LiI (110) on monoclinic BiVO$_{4}$ (010) by ML-r²SCAN+rVV10 (remark: this method failed a lab check) -> work of interfacial separation 0.64 J/m2
Ti$_{2}$AlN (0001) on AgAlS$_{2}$ (101) by ML-r²SCAN+rVV10 (remark: this method failed a lab check) -> work of interfacial separation 2.78 J/m2
Fm-3m ThGe(100) on R-3m CuCrO2(1-102) by ML-r²SCAN+rVV10 (remark: this method failed a lab check) -> work of interfacial separation 1.53 J/m2
Ta$_{4}$AlC$_{3}$ (0001) on ZnAs (010) by ML-r²SCAN+rVV10 (remark: this method failed a lab check) -> work of interfacial separation 2.80 J/m2
NbSi$_{2}$ (10-11) on Cu$_{3}$Sn (021) by ML-r²SCAN+rVV10 (remark: this method failed a lab check) -> work of interfacial separation 2.44 J/m2
Nb (110) on BaTiSi$_{3}$O$_{9}$ (0001) by ML-r²SCAN+rVV10 (remark: this method failed a lab check) -> work of interfacial separation 2.60 J/m2
Be (0001) on YInO$_{3}$ (11-20) by ML-r²SCAN+rVV10 (remark: this method failed a lab check) -> work of interfacial separation 1.50 J/m2
Rh (100) on ScTaO$_{4}$ (010) by ML-r²SCAN+rVV10 (remark: this method failed a lab check) -> work of interfacial separation 1.42 J/m2
Ta (110) on ScPt$_{3}$ (100), coincidence cell 3 by ML-r²SCAN+rVV10 (remark: this method failed a lab check) -> work of interfacial separation 5.70 J/m2
VH$_{2}$ (111) on Bi$_{2}$O$_{2}$Se (103) by ML-r²SCAN+rVV10 (remark: this method failed a lab check) -> work of interfacial separation 0.87 J/m2
Sr$_{2}$Nb$_{2}$O$_{7}$ (010) on trigonal SiO$_{2}$ (10-10) by ML-r²SCAN+rVV10 (remark: this method failed a lab check) -> work of interfacial separation 1.97 J/m2
InP (110) on cubic TaN (100), coincidence cell 2 by ML-r²SCAN+rVV10 (remark: this method failed a lab check) -> work of interfacial separation 1.31 J/m2
R-3m B13C2(0001) on Fm-3m Au(111) by ML-r²SCAN+rVV10 (remark: this method failed a lab check) -> work of interfacial separation 3.05 J/m2
BiSe$_{2}$ (100) on Nb$_{5}$N$_{6}$ (10-10), coincidence cell 3 by ML-r²SCAN+rVV10 (remark: this method failed a lab check) -> work of interfacial separation 2.52 J/m2
Fd-3m ZnCr2O4(100) on Fm-3m HfN(100) by ML-r²SCAN+rVV10 (remark: this method failed a lab check) -> work of interfacial separation 3.25 J/m2
YPt$_{2}$ (111) on Ba$_{4}$As$_{2}$O (001) by ML-r²SCAN+rVV10 (remark: this method failed a lab check) -> work of interfacial separation 1.48 J/m2
I41md NbP(101) on Pna21 ZnGeN2(010) by ML-r²SCAN+rVV10 (remark: this method failed a lab check) -> work of interfacial separation 2.25 J/m2
Cu$_{3}$NbS$_{4}$ (100) on SiC (110) (F-43m) by ML-r²SCAN+rVV10 (remark: this method failed a lab check) -> work of interfacial separation 1.10 J/m2
YN (100) on ScAlO$_{3}$ (001) by ML-r²SCAN+rVV10 (remark: this method failed a lab check) -> work of interfacial separation 1.24 J/m2
MgBr$_{2}$ (0001) on cubic TaN (100) by ML-r²SCAN+rVV10 (remark: this method failed a lab check) -> work of interfacial separation 0.36 J/m2
VRh$_{3}$ (100) on Cu (110), coincidence cell 3 by ML-r²SCAN+rVV10 (remark: this method failed a lab check) -> work of interfacial separation 3.89 J/m2
Pd$_{7}$Se$_{2}$ (001) on BaAgP (10-10) by ML-r²SCAN+rVV10 (remark: this method failed a lab check) -> work of interfacial separation 1.84 J/m2
Pnma TiSi(210) on I-42d CuInSe2(103) by ML-r²SCAN+rVV10 (remark: this method failed a lab check) -> work of interfacial separation 1.31 J/m2
Pt (110) on TiS$_{2}$ (0001) by ML-r²SCAN+rVV10 (remark: this method failed a lab check) -> work of interfacial separation 1.63 J/m2